Q: What does ML-DFT-r2SCAN give for Ba2Pd4Zn3In in P-4m2?
A: The ΔE_f is -0.6 eV atom⁻¹.